Machine-learning estimates, not calculations

Formula & Case & Theory & Migration barrier [eV] \\
\hline
4H-SiC & As hopping between interstitial positions, 3+ charge state & ML-estimated hybrid DFT (HSE06) & 2.63 \\